* Bi2Th2O7 (space group Fd-3m): ML-DFT-HSE06 electronic zero-frequency reflectivity R(0) 0.149